ML-r2SCAN+rVV10 shifted to the HSE06 gap predicts that Cs2Rb3KBr6 (C2) has a direct-transition absorption onset at α = 1 × 10⁴ cm⁻¹ of 5.53 eV.
ML-r2SCAN+rVV10 shifted to the HSE06 gap gives La4Y2Te9 (P21) a direct-transition absorption onset at α = 1 × 10⁴ cm⁻¹ of 1.45 eV.
ML-r2SCAN shifted to the HSE06 gap gives monoclinic Na7O24P7Y2 (P2/c) a direct-transition absorption onset at α = 1 × 10⁴ cm⁻¹ of 7.79 eV.
ML-r2SCAN shifted to the HSE06 gap predicts that Lu2Ga2Rh2O9 (Pbam) has a direct-transition absorption onset at α = 1 × 10⁴ cm⁻¹ of 3.55 eV.
ML-r2SCAN+rVV10 shifted to the HSE06 gap predicts that monoclinic sodium thorium tin selenide (Na2ThSnSe4) (P2/m) has a direct-transition absorption onset at α = 1 × 10⁴ cm⁻¹ of 2.40 eV.
ML-r2SCAN+rVV10 shifted to the HSE06 gap predicts that orthorhombic lithium yttrium telluride (LiYTe2) (Pmmn) has a direct-transition absorption onset at α = 1 × 10⁴ cm⁻¹ of 2.37 eV.
ML-r2SCAN+rVV10 shifted to the HSE06 gap predicts that tetragonal AlCs5P4Se12 (P4_2/m) has a direct-transition absorption onset at α = 1 × 10⁴ cm⁻¹ of 3.03 eV.
ML-r2SCAN shifted to the HSE06 gap predicts that monoclinic Ga2K6O20SrTa2 (P2_1/c) has a direct-transition absorption onset at α = 1 × 10⁴ cm⁻¹ of 5.41 eV.